Estimates for ideal, clean interfaces

compound; theory; remark; result
Ti₃O(10-10) on a Nb₃S₄(10-10) substrate; ML-r2SCAN+rVV10; -; separation work 2.4 J/m²
MoP(10-10) on a NiGe(011) substrate; ML-r2SCAN+rVV10; -; separation work 1.9 J/m²
PdTe(0001) on a CuGaTe₂(110) substrate; ML-r2SCAN+rVV10; this method failed a lab check: work of separation; separation work 0.9 J/m²
Mo(110)–HfGeO₄(001) interface; ML-r2SCAN+rVV10; this method failed a lab check: a work of adhesion's change between two substrates; ideal work of separation (W_sep) 2.4 J/m²
CrO₂(110) on a Ti₂O(10-10) substrate; ML-r2SCAN+rVV10; -; separation work 5.3 J/m²
MoSi₂(110) on a ZrN(100) substrate; ML-r2SCAN+rVV10; -; separation work 2.4 J/m²
Ta(110) on a Mg₂SiO₄(010) substrate; ML-r2SCAN+rVV10; this method failed a lab check: work of separation; separation work 1.8 J/m²
CrB₄(001) on a ZnTe(110) substrate; ML-r2SCAN+rVV10; this method failed a lab check: work of separation; separation work 1.2 J/m²
P21 HfZrO4(001) [ferroelectric hafnia (100)] on P41212 SiO2(001); ML-r2SCAN+rVV10; -; separation work 3.2 J/m²
HgCdTe₂(112) [zincblende (110)] on a HfSiO₄(101) substrate; ML-r2SCAN+rVV10; -; separation work 0.5 J/m²
Ta₂C(01-11) on a MnIr(112) substrate; ML-r2SCAN+rVV10; -; separation work 4 J/m²
BaPd(010) on a Tc(10-11) substrate; ML-r2SCAN+rVV10; -; separation work 2.1 J/m²